At the ML-r²SCAN and r²SCAN+rVV10 level, ordered Sn0.75Ge0.25Te (P-6m2, No. 187) shows an ε_ionic of 81.
At the ML-r²SCAN+U and HSE06 level, ZrMnKF7 (C2/m, No. 12) shows an ε_ionic of 7.0.
At the ML-DFT-r2SCAN level, MnLaO2N (Pnma, No. 62) shows an ε_ionic of 30.7.
According to ML-DFT-r2SCAN, calcium selenate (CaSeO4) (Pmn21, No. 31) has an ε_ionic of 4.7.
According to ML-DFT-r2SCAN, NdScO3 (Pnma) has an ε_ionic of 19.3.
According to ML-DFT-r2SCAN, Ga2(SeO3)3 (Pnma) has an ε_ionic of 5.1.
According to ML-DFT-r2SCAN, TaSmCsKO5 (P4/nmm, No. 129) has an ε_ionic of 10.2.
At the ML-DFT-r2SCAN level, Nb3Sc11O24 (P1, No. 1) shows an ε_ionic of 26.9.
At the ML-DFT-r2SCAN level, BaTl3SiHg3O6 (P-1, No. 2) shows an ε_ionic of 9.5.
According to ML-r²SCAN+U+rVV10 and HSE06, HgBr2 (C2/m) has an ε_ionic of 7.0.
At the ML-DFT-r2SCAN level, Pd6Zn6Sr3K4Se17 (Immm, No. 71) shows an ε_ionic of 6.5.
According to ML-r²SCAN+U and HSE06, MnAsF4 (P21/m, No. 11) has an ε_ionic of 6.2.
At the ML-DFT-r2SCAN level, Na4Ga3Si3O12I (P-43n) shows an ε_ionic of 2.94.
According to ML-DFT-r2SCAN, ordered Cd0.75Zn0.25S (P63mc, No. 186) has an ε_ionic of 3.34.
At the ML-r²SCAN and r²SCAN+rVV10 level, potassium hexachloropalladate(IV) (K2PdCl6) (Fm-3m, No. 225) shows an ε_ionic of 2.59.
According to ML-r²SCAN and r²SCAN+rVV10, Ba2LuInS5 (Cmc21) has an ε_ionic of 7.5.
According to ML-r²SCAN+U and HSE06, V2MnHfBaO8 (Cmc21, No. 36) has an ε_ionic of 16.0.
According to ML-r²SCAN and r²SCAN+rVV10, Ga2CdTe2Se2 (C2, No. 5) has an ε_ionic of 3.05.
According to ML-r²SCAN and r²SCAN+rVV10, Se4H8Cl2SiSr2 (C2/c, No. 15) has an ε_ionic of 3.25.
According to ML-DFT-r2SCAN, Sr2Si3O8 (P-1) has an ε_ionic of 4.9.
At the ML-DFT-r2SCAN level, W2CuSrO8 (P-1, No. 2) shows an ε_ionic of 10.4.
At the ML-PBEsol+U level, copper(II) tantalate (CuTa2O6) (Pbcn, No. 60) shows an ε_ionic of 21.6.
According to ML-PBEsol+U, SrBa2Si2O7 (P-421m, No. 113) has an ε_ionic of 6.6.
According to ML-DFT-r2SCAN, sodium scandium tetrafluoride (NaScF4) (P1, No. 1) has an ε_ionic of 6.1.